A fitted model's guesses:

When Ga and Si on each other's sites in Ga4SiO8 [C2/m] (charge: 0) is calculated with ML-r2SCAN, the energy to exchange two nearby atoms is -0.2 eV.
When the Si_Mg + Mg_Si antisite pair in calcium gold magnesium silicide (Ca2AuMg4Si3) [Pmm2] (charge: 0) is calculated with ML-r2SCAN, the energy to exchange two nearby atoms is 1.2 eV.
We ran ML-r2SCAN on the Ga_Nb + Nb_Ga antisite pair in gallium niobium telluride (GaNbTe2) [P21/m] (charge: 0) and found that its energy to exchange two nearby atoms is 2.3 eV.
We ran ML-r2SCAN on the Al_K + K_Al antisite pair in KAl2SbO6 [P2/m] (charge: 0) and found that its energy to exchange two nearby atoms is 5.8 eV.